Estimated by a model fitted to DFT

P213 CoSi(111) on P-6m2 LiPd(0001); ML-estimated r2SCAN+rVV10; work of separation per unit area: 3.07 J/m²